Estimates from a network trained on simulations (not first-principles results)

[ML-r²SCAN] intermetallic NbCr4W5 (P4/mmm): atomization energy per atom with SOC = 5.75 eV per atom
[ML-r2SCAN+rVV10] rubidium magnesium plutonium sulfide Rb2MgPuS4 (Cc): energy separation to the next conduction band of the same spin = 0.04 eV
[ML-r²SCAN] As7GeLaPd4Y7 (P63mc): DOS at E_F = 0.235 per eV per atom
[ML-r²SCAN] calcium cobalt platinum germanide CaCo2PtGe2 (Imma): highest plasma frequency ω_p in any direction = 2.65 eV
[ML-r²SCAN] intermetallic La2Zn15W2 (P-3c1): spectral reflectance R(λ) at 650 nm = 59.8 %
[ML-r²SCAN] Ca4Y4Mg3Sb12Au9 (Pmmm): transverse sound velocity = 1.96 km s⁻¹
[ML-r²SCAN] Sr15Mg3In2Ag9Pd6 (R-3m): free-carrier plasma energy without interband screening = 2.43 eV
[ML-r²SCAN] InO6Ra2Sb (Fm-3m), (1 0 0) slab, from the bulk band edges: electron affinity = 3.36 eV
[ML-r2SCAN+SOC] O14P2Sn2Te2Zn3 (P21/c): r²SCAN energy gap with spin-orbit interaction = 3.46 eV
[ML-r2SCAN+rVV10 with HSE06 band edges] spinel Mg2GeO4 (111) deposited on rhombohedral Ca2AsI (10-14): CBM of Mg2GeO4 relative to Ca2AsI = -0.52 eV
[ML-r2SCAN+rVV10 with HSE06 band edges] Cu2CdSnTe4 (I-42m), N on Te's site (remark: further charges may be stable): (0/1-) defect level below the bottom of the conduction band = 0.67 eV
[ML-r2SCAN shifted to the HSE06 gap+SOC] barium lead sulfide BaPb2S3 (Immm): estimated absorption onset relative to the band gap = 0.060 eV